Estimated by a model fitted to DFT

Calculations on F substituting for O next to Y at a Zn site in wurtzite ZnO with surrogate HSE06 yield a neutral complex dissociation energy of -0.54 eV.
Calculations on S occupying one O site paired with substitutional C on the Hf site at nearest-neighbour distance in baddeleyite-type HfO2 with ML-predicted HSE06 yield a complex binding energy, C_Hf(+2) + S_O(+6) → C_Hf–S_O(+8) of 3.35 eV.